Surrogate-model predictions

YAg(110) on V3Sn(110); surrogate r2SCAN+rVV10; work of separation: 3.27 J/m2
CuSe2(010) on ScSi(010); surrogate r2SCAN+rVV10; work of separation: 2.05 J/m2
CrO2(100) on OsAl2(001); surrogate r2SCAN+rVV10 (remark: this method failed a lab check: work of separation); work of separation: 2.91 J/m2
PrMg(111) on CoSi2(110); surrogate r2SCAN+rVV10; work of separation: 3.14 J/m2
Co2MnSi(110) on YGa2(10-11); surrogate r2SCAN+rVV10; work of separation: 2.81 J/m2
TiSi2(010) (Cmcm) on SrMoO4(001); surrogate r2SCAN+rVV10 (remark: this method failed a lab check: work of separation); work of separation: 1.14 J/m2
Pd(111) on CaCrO4(100); surrogate r2SCAN+rVV10 (remark: this method failed a lab check: work of separation); work of separation: 0.93 J/m2
ZrTe3(001) on Ga4GeO8(001); surrogate r2SCAN+rVV10 (remark: this method failed a lab check: work of separation); work of separation: 0.34 J/m2
P42/mnm TaO2(110) on Fm-3m Au(100); surrogate r2SCAN+rVV10; work of separation: 1.41 J/m2
TaO2(100) on VH2(111); surrogate r2SCAN+rVV10; work of separation: 1.77 J/m2
YbIn(110) on CaO(100); surrogate r2SCAN+rVV10 (remark: this method failed a lab check: work of separation); work of separation: 0.8 J/m2
HoMg(100) on Ba3GeO(010); surrogate r2SCAN+rVV10 (remark: this method failed a lab check: work of separation); work of separation: 1.38 J/m2
R3m RbIO3(11-20) on R-3m RbLaO2(10-14); surrogate r2SCAN+rVV10; work of separation: 0.61 J/m2
Bi2Te3(0001) on CdF2(111); surrogate r2SCAN+rVV10; work of separation: 0.28 J/m2
Pm-3m Sr3SnO(100) on P-6m2 ZrTe(10-10); surrogate r2SCAN+rVV10; work of separation: 1.2 J/m2
hexagonal BN(0001) on CaGe2O5(100); surrogate r2SCAN+rVV10; work of separation: 0.35 J/m2